Sr$_{4}$GeTe$_{5}$ (I4)
functional: ML-r²SCAN and r²SCAN+rVV10
electronic permittivity: 6.85

Gd$_{7}$Sb$_{4}$As$_{7}$Se$_{26}$S$_{8}$ (C2)
functional: ML-r²SCAN and r²SCAN+rVV10
electronic permittivity: 9.0

CrSb (P63/mmc), (11-22) surface
functional: ML-DFT-r2SCAN
surface energy: 1.10 J/m²

LiPbCl3 (Pnma)
functional: ML-r²SCAN and HSE06
static dielectric constant: 26.3